Machine-learning estimates for known or invented materials (not simulated directly):

amorphous B0.7La0.3O1.09P0.27 on GaN was studied in ML-r²SCAN with hybrid band edges (remark: a learned potential made the glass; this method failed a lab check), where its conduction band offset ΔE_c (positive if lower in GaN) equals 2.93 eV. Within ML-r²SCAN with hybrid band edges, amorphous Al0.7Be0.3O1.35 on GaN (remark: a learned potential made the glass; this method failed a lab check) is found to have a conduction band offset ΔE_c (positive if lower in GaN) of 2.72 eV. Within ML-r²SCAN with hybrid band edges, a-Hf2Sc2O7/Si (remark: a learned potential made the glass; this method failed a lab check) is found to have a conduction band offset ΔE_c (positive if lower in Si) of 1.52 eV. amorphous Al0.5Si0.5O0.7N0.7 on SiGe3 was studied in ML-r²SCAN with hybrid band edges (remark: a learned potential made the glass; this method failed a lab check), where its conduction band offset ΔE_c (positive if lower in SiGe3) equals 2.48 eV. a-Ta0.9In0.1O2.4/Si was studied in ML-r²SCAN with hybrid band edges (remark: a learned potential made the glass; this method failed a lab check), where its conduction band offset ΔE_c (positive if lower in Si) equals 0.64 eV. Within ML-r²SCAN with hybrid band edges, a-Hf0.9Dy0.1O1.95/4H-SiC (remark: a learned potential made the glass; this method failed a lab check; 4f levels left out) is found to have a conduction band offset ΔE_c (positive if lower in 4H-SiC) of 0.81 eV. Within ML-r²SCAN with hybrid band edges, amorphous Zr0.7Ge0.3O2 on 4H-SiC (remark: a learned potential made the glass; this method failed a lab check) is found to have a conduction band offset ΔE_c (positive if lower in 4H-SiC) of 0.61 eV. a-Lu0.6P0.4O1.16N0.5/GaN was studied in ML-r²SCAN with hybrid band edges (remark: a learned potential made the glass; this method failed a lab check), where its conduction band offset ΔE_c (positive if lower in GaN) equals 2.48 eV. a-La0.6Lu0.4O1.5/Si was studied in ML-r²SCAN with hybrid band edges (remark: a learned potential made the glass; this method failed a lab check), where its conduction band offset ΔE_c (positive if lower in Si) equals 1.79 eV. a-Al0.8B0.2O0.91N0.39/GaN was studied in ML-r²SCAN with hybrid band edges (remark: a learned potential made the glass; this method failed a lab check), where its conduction band offset ΔE_c (positive if lower in GaN) equals 2.56 eV. Within ML-r²SCAN with hybrid band edges, a-Y0.7P0.3O1.54N0.17/GaN (remark: a learned potential made the glass; this method failed a lab check) is found to have a conduction band offset ΔE_c (positive if lower in GaN) of 2.43 eV. Within ML-r²SCAN with hybrid band edges, a-Al0.9Hf0.1N1.03/ML MoTe2 (remark: a learned potential made the glass; this method failed a lab check) is found to have a conduction band offset ΔE_c (positive if lower in MoTe2) of 1.01 eV. a-La0.6Ta0.4O1.9/InGaAs2 was studied in ML-r²SCAN with hybrid band edges (remark: a learned potential made the glass; this method failed a lab check), where its conduction band offset ΔE_c (positive if lower in InGaAs2) equals 2.79 eV. amorphous Si0.8La0.2O1.16N0.5 on monolayer MoS2 was studied in ML-r²SCAN with hybrid band edges (remark: a learned potential made the glass; this method failed a lab check), where its conduction band offset ΔE_c (positive if lower in MoS2) equals 2.68 eV. amorphous Mg0.7Pr0.3O1.5 on GaN was studied in ML-r²SCAN with hybrid band edges (remark: a learned potential made the glass; this method failed a lab check; 4f levels left out), where its conduction band offset ΔE_c (positive if lower in GaN) equals 1.42 eV. a-Al0.6Y0.4O1.5/Si was studied in ML-r²SCAN with hybrid band edges (remark: a learned potential made the glass; this method failed a lab check), where its conduction band offset ΔE_c (positive if lower in Si) equals 1.70 eV. a-Be0.9Hf0.1O1.1/Si was studied in ML-r²SCAN with hybrid band edges (remark: a learned potential made the glass; this method failed a lab check), where its conduction band offset ΔE_c (positive if lower in Si) equals 2.49 eV. amorphous Ga0.5Zr0.5O1.5N0.17 on GaSb was studied in ML-r²SCAN with hybrid band edges (remark: a learned potential made the glass; this method failed a lab check), where its conduction band offset ΔE_c (positive if lower in GaSb) equals 1.41 eV. a-GaYO3/SiGe was studied in ML-r²SCAN with hybrid band edges (remark: a learned potential made the glass; this method failed a lab check), where its conduction band offset ΔE_c (positive if lower in SiGe) equals 1.09 eV. a-Al0.7Si0.3ON0.43/GaN was studied in ML-r²SCAN with hybrid band edges (remark: a learned potential made the glass; this method failed a lab check), where its conduction band offset ΔE_c (positive if lower in GaN) equals 2.58 eV. a-La0.8Lu0.2O1.5/GaN was studied in ML-r²SCAN with hybrid band edges (remark: a learned potential made the glass; this method failed a lab check), where its conduction band offset ΔE_c (positive if lower in GaN) equals 1.64 eV. Within ML-r²SCAN with hybrid band edges, amorphous B0.7Ba0.3O1.65 on GaN (remark: a learned potential made the glass; this method failed a lab check) is found to have a conduction band offset ΔE_c (positive if lower in GaN) of 2.96 eV. a-Y2Zn2O5/4H-SiC was studied in ML-r²SCAN with hybrid band edges (remark: a learned potential made the glass; this method failed a lab check), where its conduction band offset ΔE_c (positive if lower in 4H-SiC) equals -0.93 eV. Within ML-r²SCAN with hybrid band edges, a-Hf0.5Ga0.5O1.5N0.17/GaN (remark: a learned potential made the glass; this method failed a lab check) is found to have a conduction band offset ΔE_c (positive if lower in GaN) of 1.28 eV.